Estimates from a network trained on simulations for known or invented materials (not calculations):

1. ML HfSe2 in contact with TiN(100): ML-r²SCAN+rVV10 with HSE06 band edges (remark: this method failed a lab check) electron injection barrier 0.14 eV
2. K2PaNpN4 in #10: ML-DFT-r2SCAN compression modulus 89 GPa
3. Hf11Ga10 in #26, neutral vacancy on the Ga sublattice (V_Ga), μ_Ga at the Ga-rich limit: ML-DFT-r2SCAN formation enthalpy 2.35 eV
4. Ba4CaNpCrF17 in P-1, at 300 K: ML-r²SCAN+U lattice thermal conductivity without isotope scattering 0.98 W/(m·K)
5. In0.125Ga0.875As0.9375P0.0625/In0.3125Ga0.6875As0.625P0.375 interface, pseudomorphic on InP(001): ML-HSE06+SOC (remark: this method failed a lab check) CBM of In0.3125Ga0.6875As0.625P0.375 relative to In0.125Ga0.875As0.9375P0.0625 0.09 eV
6. olivine-type Mg2GeSe4, Mg-site Al (Al_Mg): ML-r²SCAN with HSE06 band edges (remark: further charges may be stable) (+/0) thermodynamic transition level above the valence band edge 2.07 eV
7. Mg7B7H13ClO4 in #36: ML-DFT-HSE06 estimated VBM–CBM gap 2.21 eV
8. LaRuSnP in #63: ML-DFT-r2SCAN compression modulus 107 GPa
9. Al0.125Ga0.875As0.625Sb0.375/Cd0.0625Zn0.9375S0.5625Se0.4375 on Ge(110): ML-HSE06+SOC (remark: this method failed a lab check) VBM of Al0.125Ga0.875As0.625Sb0.375 relative to Cd0.0625Zn0.9375S0.5625Se0.4375 1.73 eV
10. Ba2TmPaO6(100) slab in #225, from the bulk band edges: ML-DFT-HSE06 (remark: 4f levels left out) ionization potential (IP) 5.04 eV
11. Im-3m Nb(110) on Cmcm AgCuS(010): ML-r²SCAN+rVV10 with HSE06 band edges (remark: this method failed a lab check) electron injection barrier 0.46 eV
12. amorphous Ta0.9Sc0.1O2.06N0.23 on 4H-SiC: ML-r²SCAN with hybrid band edges (remark: a learned potential made the glass; this method failed a lab check) conduction band discontinuity (Ta0.9Sc0.1O2.06N0.23 relative to 4H-SiC) 0.14 eV